| compound | symmetry | theory | interband ε2 at 1.25 eV |
|---|---|---|---|
| Pd9MgBi2 | P4/mmm | ML-DFT (r2SCAN) | 49.5 |
| Ti2MnPd | P4/mmm | ML-DFT (r2SCAN) | 27.5 |
| LaSnSb | P4/nmm | ML-r²SCAN+rVV10 | 15.9 |
| ErCuSi | Pnma | ML-DFT (r2SCAN) | 23.8 |
| Ag5InSn2 | I4/mmm | ML-DFT (r2SCAN) | 30.1 |
| Ca3Mg10In2Pd15Au20 | P-4m2 | ML-DFT (r2SCAN) | 21.9 |
| Cu4Sc3Al | Immm | ML-DFT (r2SCAN) | 23.3 |
| Y5Sn | P4/mmm | ML-DFT (r2SCAN) | 24.7 |
| Sr2Pd3 | Immm | ML-DFT (r2SCAN) | 16.4 |
| Mg8In6Ag3Rh4 | R-3m | ML-DFT (r2SCAN) | 19.9 |
| Ni4GaGe3 | Cm | ML-DFT (r2SCAN) | 21.9 |
| LaCa2MgPt | P4/mmm | ML-DFT (r2SCAN) | 21.8 |
| Nb2Zn10InAg8Hg | Pm | ML-DFT (r2SCAN) | 40.2 |
| RhScSn2 | C2 | ML-DFT (r2SCAN) | 29.2 |
| Pt2Cu2Au3 | P-1 | ML-DFT (r2SCAN) | 28.5 |
| Pt6GaSn | I-42m | ML-DFT (r2SCAN) | 32.5 |